Estimated by a model fitted to DFT

With surrogate hybrid DFT (HSE06), we obtain for the Pt_Si–Ag_Si complex in diamond cubic silicon (space group No. 227) (remark: shallow levels aren't counted) a charge-state transition level (+/0) under the CBM of 0.84 eV.

With ML-predicted hybrid DFT (HSE06), we obtain for the Si_B–C_N complex in hexagonal boron nitride (remark: shallow levels aren't counted) a charge-state transition level (0/−) under the CBM of 0.62 eV.

With ML-predicted hybrid DFT (HSE06), we obtain for the v_O–Si_O complex in bixbyite indium oxide (space group No. 206) (remark: shallow levels aren't counted) a charge-state transition level (2+/+) under the CBM of 0.85 eV.

With ML-predicted hybrid DFT (HSE06), we obtain for the Hᵢ–Beᵢ complex in alpha-quartz silica (space group No. 154) (remark: shallow levels aren't counted) a charge-state transition level (+/−) under the CBM of 0.99 eV.

Calculations on the Feᵢ–Si_La complex in hexagonal lanthanum oxide with estimated hybrid DFT (HSE06) (remark: shallow levels aren't counted) yield a charge-state transition level (5+/4+) under the CBM of 4.42 eV.

With estimated hybrid DFT (HSE06), we obtain for the Se_S–Cl_S complex in tungstenite (tungsten disulfide) (space group No. 194) (remark: shallow levels aren't counted) a charge-state transition level (+/0) under the CBM of 0.36 eV.

Calculations on the Oᵢ–Ta_Al complex in sapphire (alumina) with surrogate hybrid DFT (HSE06) (remark: shallow levels aren't counted) yield a charge-state transition level (2+/0) under the CBM of 5.33 eV.

With ML-estimated hybrid DFT (HSE06), we obtain for the Zr_Y–Ga_Y complex in cubic yttrium oxide (remark: shallow levels aren't counted) a charge-state transition level (+/−) under the CBM of 0.9 eV.

Calculations on the Fᵢ–Si_C complex in cubic diamond (carbon) with surrogate hybrid DFT (HSE06) (remark: shallow levels aren't counted) yield a charge-state transition level (0/−) under the CBM of 4.53 eV.

With surrogate hybrid DFT (HSE06), we obtain for C on O's site next to Si on Sn's site in rutile SnO2 (space group P42/mnm) (remark: shallow levels aren't counted) a charge-state transition level (6+/4+) under the CBM of 1.77 eV.

Calculations on the Pt_C–C_Si complex in 4H-silicon carbide (space group No. 186) with ML-estimated hybrid DFT (HSE06) (remark: shallow levels aren't counted) yield a charge-state transition level (+/0) under the CBM of 1.58 eV.

With surrogate hybrid DFT (HSE06), we obtain for O on As's site next to interstitial Li in zinc-blende GaAs (space group F-43m) (remark: shallow levels aren't counted) a charge-state transition level (2+/0) under the CBM of 0.89 eV.

With ML-hybrid DFT (HSE06), we obtain for the Re_Ga–Hf_Ga complex in wurtzite gallium nitride (remark: shallow levels aren't counted) a charge-state transition level (2+/+) under the CBM of 1.19 eV.

With surrogate hybrid DFT (HSE06), we obtain for the La_In–Ca_Ga complex in IGZO (InGaZnO₄) (space group No. 10) (chemically ordered alloy) (remark: shallow levels aren't counted) a charge-state transition level (+/0) under the CBM of 2.71 eV.

With ML-hybrid DFT (HSE06), we obtain for the S_O–Lu_Cu complex in cuprous oxide (Cu₂O) (space group No. 224) (remark: shallow levels aren't counted) a charge-state transition level (+/0) under the CBM of 0.45 eV.

Calculations on La on Al's site next to Sc on Al's site in wurtzite AlN (space group P63mc) with ML-predicted hybrid DFT (HSE06) (remark: shallow levels aren't counted) yield a charge-state transition level (2+/+) under the CBM of 5.52 eV.

Calculations on the Nᵢ–C_O complex in rutile germanium dioxide with ML-predicted hybrid DFT (HSE06) (remark: shallow levels aren't counted) yield a charge-state transition level (3+/+) under the CBM of 1.79 eV.

With surrogate hybrid DFT (HSE06), we obtain for the Sn_Mg–In_Mg complex in periclase (magnesium oxide) (remark: shallow levels aren't counted) a charge-state transition level (−/2−) under the CBM of 0.06 eV.

With estimated hybrid DFT (HSE06), we obtain for the Mg_In–Fe_In complex in zinc blende indium phosphide (remark: shallow levels aren't counted) a charge-state transition level (0/−) under the CBM of 1.16 eV.

With ML-predicted hybrid DFT (HSE06), we obtain for Te on S's site next to interstitial N in zinc-blende ZnS (space group F-43m) (remark: shallow levels aren't counted) a charge-state transition level (2+/+) under the CBM of 3.22 eV.

Calculations on the Si_Hf–Fe_Hf complex in ferroelectric orthorhombic hafnium oxide with ML-predicted hybrid DFT (HSE06) (remark: shallow levels aren't counted) yield a charge-state transition level (3+/2+) under the CBM of 5.72 eV.

Calculations on N on Se's site next to Sc on W's site in 2H-WSe2 (space group P63/mmc) with ML-estimated hybrid DFT (HSE06) (remark: shallow levels aren't counted) yield a charge-state transition level (2−/3−) under the CBM of 0.17 eV.

With ML-predicted hybrid DFT (HSE06), we obtain for the Sn_Sr–In_Ti complex in tetragonal strontium titanate (remark: shallow levels aren't counted) a charge-state transition level (+/−) under the CBM of 0.73 eV.

With ML-hybrid DFT (HSE06), we obtain for the Zn_Mo–O_S complex in 2H-molybdenum disulfide (remark: shallow levels aren't counted) a charge-state transition level (0/−) under the CBM of 1.14 eV.